At the ML-r²SCAN level, Sr12Au5In (space group Immm) shows a bare plasma frequency ωpl of 1.81 eV.